Machine-learning estimates, not calculations

crystal, theory, work of separation [J/m²]
cubic SrPd2(100)/cubic FeCo(110) interface, ML-estimated r2SCAN+rVV10, 2.58
orthorhombic platinum tetrafluoride (110)/hexagonal tungsten disulfide (0001) interface, ML-estimated r2SCAN+rVV10, 0.32